At the ML model of a dielectric-dependent hybrid + spin-orbit coupling level, YInO3/AgTaO3 on SrTiO3(001) (remark: this method failed a lab check) shows an electron barrier from the first layer into the second of -1.3 eV.

At the ML model of a dielectric-dependent hybrid + spin-orbit coupling level, the β-Al$_{0.5}$In$_{0.25}$Ga$_{1.25}$O$_3$/β-Al$_{0.5}$Ga$_{1.5}$O$_3$ heterojunction, (−201) orientation, at the in-plane lattice constant of β-In$_{0.25}$Ga$_{1.75}$O$_3$ (remark: this method failed a lab check) shows a hole barrier from the first layer into the second of 0.1 eV.

According to ML-DFT (r2SCAN), the (110) facet of TlBa$_9$SbO$_{28}$ (C2/c) (from the bulk band edges) has an ionization potential of 4.2 eV.

According to ML-DFT (r2SCAN), ZrY$_2$La$_2$Ba$_2$O$_4$ (P4/mmm) has a resistivity at 300 K of 58 μΩ cm.